Learned estimates of DFT results for real and hypothetical materials (not first-principles results).

lanthanum copper antimonide (LaCu2Sb2) [Cmcm], (150) slab | ML-r2SCAN+rVV10 | specific surface energy 1.03 J m-2
In3 Si2 Te3 [P21/m], (10-2) slab | ML-r2SCAN+rVV10 | specific surface energy 0.39 J m-2